Output of a DFT surrogate for possibly hypothetical materials.

| formula | method | remark | result |
|---|---|---|---|
| β-AlInxGa1−xO3 (x = 0.25)/β-AlGaO3 heterojunction grown on β-Al0.25Ga1.75O3(010) | an ML model of a dielectric-dependent hybrid + SOC | this method failed a lab check | electron barrier from β-AlIn0.25Ga0.75O3 into β-AlGaO3 0.5 eV |
| β-(AlxGa1−x)2O3 (x = 0.25)/β-(AlxGa1−x)2O3 (x = 0.625) heterojunction grown on β-Ga2O3(001) | an ML model of a dielectric-dependent hybrid + SOC | this method failed a lab check | electron barrier from β-Al0.5Ga1.5O3 into β-Al1.25Ga0.75O3 0.7 eV |
| PbHfxGe1−xO3 (x = 0.75)/SrHfO3 heterojunction grown on Na0.5Ag0.5NbO3(001) | an ML model of a dielectric-dependent hybrid + SOC | this method failed a lab check | electron barrier from PbHf0.75Ge0.25O3 into SrHfO3 2.0 eV |
| BaSn0.5Ge0.5O3/SrZr0.75Sn0.25O3 on Sr0.5Pb0.5Zr0.25Hf0.75O3(001) | an ML model of a dielectric-dependent hybrid + SOC | this method failed a lab check | electron barrier from BaSn0.5Ge0.5O3 into SrZr0.75Sn0.25O3 3.9 eV |
| K0.5Na0.5SbO3/LaAl0.25Sc0.75O3 on PrScO3(001) | an ML model of a dielectric-dependent hybrid + SOC | this method failed a lab check | electron barrier from K0.5Na0.5SbO3 into LaAl0.25Sc0.75O3 3.9 eV |
| β-(AlxGa1−x)2O3 (x = 0.375)/β-AlxIn1−xGaO3 (x = 0.75) heterojunction grown on β-Al0.5Ga1.5O3(−201) | an ML model of a dielectric-dependent hybrid + SOC | this method failed a lab check | electron barrier from β-Al0.75Ga1.25O3 into β-Al0.75In0.25GaO3 -0.1 eV |
| β-Ga2O3/β-AlxIn1−xGaO3 (x = 0.5) heterojunction grown on β-Al0.25Ga1.75O3(−201) | an ML model of a dielectric-dependent hybrid + SOC | this method failed a lab check | electron barrier from β-Ga2O3 into β-Al0.5In0.5GaO3 0.1 eV |
| β-In0.25Ga1.75O3/β-Al0.5In0.5GaO3 on β-Al1.5In0.25Ga0.25O3(010) | an ML model of a dielectric-dependent hybrid + SOC | this method failed a lab check | electron barrier from β-In0.25Ga1.75O3 into β-Al0.5In0.5GaO3 0.1 eV |
| β-Al0.5In0.25Ga1.25O3/β-Al1.5In0.5O3 on β-Al1.5In0.5O3(010) | an ML model of a dielectric-dependent hybrid + SOC | this method failed a lab check | electron barrier from β-Al0.5In0.25Ga1.25O3 into β-Al1.5In0.5O3 0.6 eV |
| LaAlO3/K0.5Ag0.5Ta0.25Nb0.75O3 heterojunction grown on LaAl0.75Lu0.25O3(001) | an ML model of a dielectric-dependent hybrid + SOC | this method failed a lab check | electron barrier from LaAlO3 into K0.5Ag0.5Ta0.25Nb0.75O3 -2.4 eV |
| PbHfxSn1−xO3 (x = 0.5)/SrZrxTi1−xO3 (x = 0.25) heterojunction grown on NdGaO3(001) | an ML model of a dielectric-dependent hybrid + SOC | this method failed a lab check | electron barrier from PbHf0.5Sn0.5O3 into SrZr0.25Ti0.75O3 -0.3 eV |
| CaZrO3/LaAl0.5Y0.5O3 on PbZrO3(001) | an ML model of a dielectric-dependent hybrid + SOC | this method failed a lab check | electron barrier from CaZrO3 into LaAl0.5Y0.5O3 0.9 eV |